* BaZn2Ga2 in I4/mmm: ML-r2SCAN meta-GGA plasma energy 5.5 eV